Estimates, from a fitted model

# ML-estimated thermal conductivity [W/m·K]; ML-estimated melting point T_m [K]; ML-estimated enthalpy of formation [eV per atom]; ML-estimated volume modulus [gigapascals]
Co0.04Cu0.96H9C6SN5O5 2.14, 475, -0.42, 14.9
Mn0.6Cd0.4H6C4S4O2 2.12, 538, -0.34, 13.5
Zn₀.₇₉₈Hg₀.₀₄₂Be₀.₀₄Ba₀.₁₂Se (F-43m, no. 216) 1.17, 1481, -1.0, 59
KSm(WO4)2 2.64, 1585, -2.7, 104
Ge₂.₉₂Si₀.₀₈Cl₃.₇₁O₀.₂₂ 0.69, 391, -0.8, 11.8
AgB₂K₆S₈Sb 0.62, 864, -1.0, 18.5
SiTe₃Tm 1.32, 1292, -0.8, 28.2
BiCeLa₄O₇Se₂ 1.73, 1959, -3.1, 94
Lu₂Se₂₁Si₆Y₂Yb₂ 1.15, 1399, -1.2, 43.8
intermetallic Re₀.₇₂Cd₀.₂₈ 25.5, 2039, 0.21, 231
Zr2P2O7 5.9, 1514, -3.1, 88
Mo₂RbS₈Sm (Pbcn, no. 60) 1.29, 1113, -1.0, 23.2
RbBiIr₃S₈ (rubidium bismuth iridium sulfide) 3.15, 1381, -0.56, 67
BaGeS₂ 1.28, 1284, -1.4, 35.7
SeKAs 1.06, 757, -0.77, 16.6
intermetallic Ce₃TiBi₅ 3.27, 1441, -0.9, 61